Estimates for ideal, clean interfaces

At the ML-predicted r2SCAN+rVV10 level, the ZrRh3 (100) (Pm-3m)/Ca3Ti2O7 (100) (Cmc2_1) interface (remark: this method failed a lab check: work of separation) shows a work of separation of 2.3 J m-2.
At the ML-predicted r2SCAN+rVV10 level, the zirconium nitride (100) (Fm-3m)/hafnium oxide (11-1) (P2_1/c) interface (remark: this method failed a lab check: work of separation) shows a work of separation of 1.7 J m-2.
According to ML-predicted r2SCAN+rVV10, a film of zirconium (0001) on Sn-terminated orthorhombic perovskite-type strontium stannate (010) (remark: this method failed a lab check: a work of adhesion's change between two substrates) has a work of separation of 5.3 J m-2.
According to ML-predicted r2SCAN+rVV10, the Zr2InN (0001) (P6_3/mmc)/copper aluminum ditelluride (110) (I-42d) interface (remark: this method failed a lab check: work of separation) has a work of separation of 2.3 J m-2.
At the ML-predicted r2SCAN+rVV10 level, the silver (111) (Fm-3m)/LaMg3 (110) (Fm-3m) interface shows a work of separation of 2 J m-2.
According to ML-predicted r2SCAN+rVV10, the osmium (0001) (P6_3/mmc)/Bi2Se3O10 (110) (C2/c) interface (remark: this method failed a lab check: work of separation) has a work of separation of 1.3 J m-2.
At the ML-predicted r2SCAN+rVV10 level, the BaAg5 (0001) (P6/mmm)/potassium azide (100) (I4/mcm) interface (remark: this method failed a lab check: work of separation) shows a work of separation of 0.6 J m-2.
At the ML-predicted r2SCAN+rVV10 level, the Mo3Te4 (11-20) (R-3)/diplatinum silicide (100) (I4/mmm) interface shows a work of separation of 1.1 J m-2.